Crystal	Space group	System	Theory	Remark	Transition level above valence band (+1/0) [eV]
Zn2GaPN4	I-4, #82	lithium-for-zinc substitution	ML-r2SCAN with HSE06 band edges	further charges may be stable	0.12